Surrogate-model predictions

diamond (C), defect pair of vanadium on a lattice site and As on a lattice site / estimated HSE / binding energy (positive if they attract) (As_C(+1) + vanadium_C(+1) → As_C–vanadium_C(+2)) -1.7 eV
α-quartz SiO2, nearest-neighbour configuration of one P atom in place of a host Si atom and substitutional S on the O site / ML-estimated HSE06 / stabilization energy of the pair in P_Si(+1) + S_O(0) → P_Si–S_O(+1) 0.24 eV
monoclinic HfO2, As substituting for Hf paired with one O atom in place of a host Hf atom at nearest-neighbour distance / ML-estimated HSE06 / binding energy of the -7 complex -0.57 eV
beta-Ga2O3 (C2/m), Mo atom occupying a Ga site next to Si on the Ga site / ML-HSE06 / fixed-charge binding energy (q = +1) 0 eV